Estimates from a network trained on simulations (not calculations):

crystal; space group; system; theory; formation energy E_f [eV]
BaNi₂O₄·2H₂O; P2₁/c; neutral vacancy on the nickel sublattice, Ni-rich regime; ML-r²SCAN+rVV10; 2.82
SrThO₃; C2/c; neutral vacancy on the oxygen sublattice, O-rich regime; ML-r2SCAN meta-GGA; 6.85
SrF₂; P4₂/mnm; neutral vacancy on the fluorine sublattice, F-rich regime; ML-r2SCAN meta-GGA; 6.88
Hf₄Rh₇Ge₆; Im-3m; neutral vacancy on the rhodium sublattice, Rh-rich regime; ML-r2SCAN meta-GGA; 2.01
TlBa₃Ir₆O₁₉; R3; neutral vacancy on the oxygen sublattice, O-rich regime; ML-r2SCAN meta-GGA; 0.64
CaPdAl; Pbcm; neutral vacancy on the aluminum sublattice, Al-rich regime; ML-r2SCAN meta-GGA; 1.88
Al₇O₉N; C2/m; neutral vacancy on the oxygen sublattice, O-rich regime; ML-r2SCAN meta-GGA; 6.79
Ra7Ba25O32; R-3m; neutral O vacancy, O-rich; ML-r2SCAN meta-GGA; 5.60
Mg₃Ga₃Ge₂SbO₁₄; P321; neutral vacancy on the germanium sublattice, Ge-rich regime; ML-r2SCAN meta-GGA; 9.91
CuPtSbS₃; P2₁2₁2₁; neutral vacancy on the sulfur sublattice, S-rich regime; ML-r2SCAN meta-GGA; 2.04
ZrO₂; P3m1; neutral vacancy on the zirconium sublattice, Zr-rich regime; ML-r2SCAN meta-GGA; 15.10
LaRh₃O₆; Cmcm; neutral vacancy on the oxygen sublattice, O-rich regime; ML-r2SCAN meta-GGA; 3.20
CoFeRh₄Se₈; F-43m; neutral vacancy on the iron sublattice, Fe-rich regime; ML-r2SCAN meta-GGA; 0.79
Ir₆Au₅B₂; P-62m; neutral vacancy on the iridium sublattice, Ir-rich regime; ML-r2SCAN meta-GGA; 0.39
V4OC3; Pm-3m; neutral C vacancy, C-rich; ML-r2SCAN meta-GGA; -0.29
Zr₅MnSn₃; P6₃/mcm; neutral vacancy on the zirconium sublattice, Zr-rich regime; ML-r2SCAN meta-GGA; 1.93
Li2CoN; Immm; neutral Co vacancy, Co-rich; ML-r2SCAN meta-GGA; 1.32
Ca₂SnO₄; P4₁22; neutral vacancy on the tin sublattice, Sn-rich regime; ML-r2SCAN meta-GGA; 10.60
SrGaAlS4; P4/nbm; neutral Sr vacancy, Sr-rich; ML-r²SCAN+rVV10; 8.44
Pb₃PO₆; Cc; neutral vacancy on the oxygen sublattice, O-rich regime; ML-r2SCAN meta-GGA; 2.24
Ba₂In₄GaGe₃; P-4m2; neutral vacancy on the germanium sublattice, Ge-rich regime; ML-r2SCAN meta-GGA; 0.23
BeThN; Cmcm; neutral vacancy on the beryllium sublattice, Be-rich regime; ML-r2SCAN meta-GGA; 1.21
Mg₅V₄Zn₄; I4/m; neutral vacancy on the magnesium sublattice, Mg-rich regime; ML-r2SCAN meta-GGA; 1.25
SrAl₂S₄; Fddd; neutral vacancy on the aluminum sublattice, Al-rich regime; ML-r2SCAN meta-GGA; 6.34
BaAg2FeV2O8; P-1; neutral O vacancy, O-rich; ML-r2SCAN meta-GGA; 3.90
Ga₂AlN₃; Cmc2₁; neutral vacancy on the aluminum sublattice, Al-rich regime; ML-r2SCAN meta-GGA; 9.61
TiSiTe₆; C2/m; neutral vacancy on the silicon sublattice, Si-rich regime; ML-r²SCAN+rVV10; 1.45
Gd₂Zn₂O₅; Pbam; neutral vacancy on the zinc sublattice, Zn-rich regime; ML-r2SCAN meta-GGA; 4.37
Ir₁₃Sn₁₂Si₁₆; Pm-3m; neutral vacancy on the iridium sublattice, Ir-rich regime; ML-DFT (PBEsol); 0.48
C₄H₁₀BrNO; P2₁/c; neutral vacancy on the nitrogen sublattice, N-rich regime; ML-r2SCAN meta-GGA; 2.85
TiSn₇O₁₆; Immm; neutral vacancy on the tin sublattice, Sn-rich regime; ML-r2SCAN meta-GGA; 11.79
PtO₂; P-3m1; neutral vacancy on the oxygen sublattice, O-rich regime; ML-r2SCAN meta-GGA; 2.39